{"formula": "Ta₃Ti₂₅SnSe₂₂", "sg": "No. 63", "xc": "ML-DFT-r2SCAN", "plasma frequency [eV]": 1.68}
{"formula": "Ti5NbO12", "sg": "C2/m", "xc": "ML-r2SCAN+U", "plasma frequency [eV]": 1.79}
{"formula": "CuAgIn₄", "sg": "No. 140", "xc": "ML-r2SCAN, from the Fermi surface", "mean plasma frequency [eV]": 6.51}
{"formula": "La₆AgAl₂", "sg": "No. 189", "xc": "ML-DFT-r2SCAN", "plasma frequency [eV]": 2.19}